Values estimated by a neural network for materials that may not exist:

We ran ML-r2SCAN shifted to the HSE06 gap on GaIrS₃ (P2₁/m) and found that its refractive index at a wavelength of 589 nm is 3.18. When BMoO4 (P-1) is calculated with ML-r2SCAN with spin–orbit coupling, the conduction-band spin splitting is 0.0 meV. We ran ML-r2SCAN on Ta₂Ni₃N₄ (C2/m) and found that its R(550 nm) is 42.0 %. When the Se_Sb defect in YPtSb (F-43m) is calculated with ML-r2SCAN with HSE06 band edges (remark: further charges may be stable), the (0/-1) acceptor level below the conduction band is 0.01 eV. When Ba₃In₂Ag₄ (C2/m) is calculated with ML-r2SCAN, the imaginary part of the dielectric function at 633 nm is 12.7. When Zr₃Zn₄Sb₂Se₂ (I-42m) is calculated with ML-r2SCAN, the longitudinal sound velocity is 4.71 km/s. We ran ML-r2SCAN+rVV10 on trigonal PtBi₂ (P31m) and found that its largest intraband plasma frequency is 3.52 eV. We ran ML-r2SCAN with HSE06 band edges on the YH₂–BP(001) interface (remark: this method failed a lab check) and found that its ΦBp is 1.15 eV. When CaCuAuP (P4/nmm) is calculated with ML-r2SCAN, the ε2^inter(2 eV) is 8.4. We ran ML-r2SCAN shifted to the HSE06 gap with spin–orbit coupling on Sr₃MoO₆ (P1) and found that its birefringence Δn at 589 nm is 0.034. We ran ML-r2SCAN+rVV10 and r2SCAN on NpGeSSe₃ (Cmc2₁) and found that its C33 is 81 GPa. We ran ML-HSE06 with spin–orbit coupling on CdSe0.375Te0.625/AlSb on InP(110) and found that its estimated band gap of AlSb is 0.97 eV.